{"formula": "amorphous Te33Sb30S22Se15", "xc": "ML-DFT (r2SCAN)", "remark": "a learned potential made the glass", "static dielectric constant": 33.2}